Machine-learning estimates, not calculations

β-Ga2O3 [C2/m], Ag substituting for Ga immediately neighbouring Nb on the Ga sublattice
functional: surrogate HSE06
remark: shallow levels aren't counted
0/-1 level relative to the VBM: 3.64 eV

zinc-blende AlAs, extra, interstitial O atom beside an Al vacancy
functional: ML-HSE06
binding energy (positive if they attract) (between neutral defects): 0.89 eV

α-quartz SiO2 [P3221], Fe on Si's site next to Sc on Si's site
functional: ML-estimated HSE06
stabilization energy of the pair in Fe_Si(+1) + Sc_Si(0) → Fe_Si–Sc_Si(+1): 0.8 eV

InGaZnO4 [P2/m], As on Ga's site next to Re on Zn's site, an ordered alloy
functional: surrogate HSE06
remark: shallow levels aren't counted
transition level below conduction band (+4/+3): 1.01 eV